Machine-learning estimates, not calculations

ML-predicted r²SCAN+rVV10 gives cubic TiNiSn(100) with a cubic YSe(100) overlayer (remark: this method failed a lab check: work of separation) a work per unit area to separate the interface into two free surfaces of 2 J/m².
ML-predicted r²SCAN+rVV10 gives Pm-3m Ba3SnO(100) on Pnma NaMgF3(101) (remark: this method failed a lab check: work of separation) a work per unit area to separate the interface into two free surfaces of 1.2 J/m².
ML-predicted r²SCAN+rVV10 gives P6/mmm NbAu2(10-10) on Imm2 Cu2SnTe3(101) a work per unit area to separate the interface into two free surfaces of 2.7 J/m².
ML-predicted r²SCAN+rVV10 predicts that Fm-3m Pt(100) on I4/mmm SrGa4(112) has a work per unit area to separate the interface into two free surfaces of 3.9 J/m².